According to ML-r²SCAN+U, Mg$_{13}$Ni$_{4}$O$_{18}$V in C2/m has a rigidity modulus of 129 GPa.
At the ML-r²SCAN+rVV10 level, CdGe$_{2}$Mn$_{2}$Te$_{8}$Y$_{2}$ in P-1 shows an estimated E$_{g}$ of 0.84 eV.
At the ML-r²SCAN+rVV10 level, Cs4Ac3BiS8 in R-3m shows an electron effective mass of 0.60 m_0.
At the ML-DFT (r2SCAN) level, SnAu2GeS4 in P21 shows an E$_{form}$ of -0.28 eV per atom.